Estimates for ideal, clean interfaces

With estimated r2SCAN+rVV10, we obtain for NdCd(110) on top of ZnSnP2(110) (remark: this method failed a lab check: work of separation) a work of separation (WoS) of 2.11 J/m^2.

With estimated r2SCAN+rVV10, we obtain for Sn(110) on top of LuRh2(110) a work of separation (WoS) of 3.02 J/m^2.

Calculations on WB(001) on top of AuSn4(110) with estimated r2SCAN+rVV10 yield a work of separation (WoS) of 1.89 J/m^2.

With estimated r2SCAN+rVV10, we obtain for Pm-3m TmIn3(110) on Fm-3m LaBi(100) a work of separation (WoS) of 1.18 J/m^2.

With estimated r2SCAN+rVV10, we obtain for GaF3(01-12) on top of TlI(010) a work of separation (WoS) of 0.37 J/m^2.

With estimated r2SCAN+rVV10, we obtain for TaN(10-11) (P-62m) on top of AlGaN2(100) [wurtzite (11-20)] (remark: this method failed a lab check: work of separation) a work of separation (WoS) of 2.43 J/m^2.

With estimated r2SCAN+rVV10, we obtain for P63/mmc Hf(0001) on Im-3m Nb(111) a work of separation (WoS) of 3.91 J/m^2.

With estimated r2SCAN+rVV10, we obtain for P63/mmc Nb2AlC(0001) on P63/mmc ScTe(10-10) a work of separation (WoS) of 1.65 J/m^2.

Calculations on BiTi8O7(010) on top of FeRh(100) with estimated r2SCAN+rVV10 yield a work of separation (WoS) of 2.39 J/m^2.

With estimated r2SCAN+rVV10, we obtain for P-3m1 SnS2(0001) on R-3m Ge4As2Te7(0001) a work of separation (WoS) of 0.27 J/m^2.

With estimated r2SCAN+rVV10, we obtain for Ti2InN(0001) on top of MnPt(001) a work of separation (WoS) of 4.29 J/m^2.

Calculations on NbB2(10-11) on top of TiN(100) with estimated r2SCAN+rVV10 yield a work of separation (WoS) of 1.92 J/m^2.

Calculations on PdTe(10-11) on top of HfTe5(010) with estimated r2SCAN+rVV10 yield a work of separation (WoS) of 0.55 J/m^2.

With estimated r2SCAN+rVV10, we obtain for RuAl(100) on top of Bi2Ru2O7(111) a work of separation (WoS) of 3.19 J/m^2.

With estimated r2SCAN+rVV10, we obtain for V3Si(100) on top of MgCO3(10-14) (remark: this method failed a lab check: work of separation) a work of separation (WoS) of 0.98 J/m^2.

Calculations on Ti2InN(0001) on top of cubic La(111) with estimated r2SCAN+rVV10 yield a work of separation (WoS) of 2.76 J/m^2.